Estimates, from a fitted model

# ML-estimated band gap [eV]
Cs0.1K0.9SiP2O7F, 7.82
Cs2CoSb3Br13, 2.31
Cs1.96K0.04TeBr6, 2.21
Tl6Cd3Ge3OsSe14, 1.45
Sm2CdTe3.75Se0.25 (I-4), 1.14
Se0.94S0.06, 1.91
Gd(ZnS)3, 2.23
copper zinc indium sulfide Cu0.95Zn0.05In2S4, 1.31